Estimates from a network trained on simulations for real and hypothetical materials:

We ran ML-r²SCAN on Ba₂Sr₂ZnSi₆Au (space group No. 6) and found that its DOS at EF is 0.273 per eV per atom.
When Y3Zn3Ge2 (space group Cmcm) is calculated with ML-r²SCAN, the DOS at EF is 0.455 per eV per atom.
We ran ML-r²SCAN on HfIr₂Zn₂ (space group No. 65) and found that its DOS at EF is 0.279 per eV per atom.
We ran ML-r²SCAN on CaPd₄Fe₂ (space group No. 139) and found that its DOS at EF is 0.568 per eV per atom.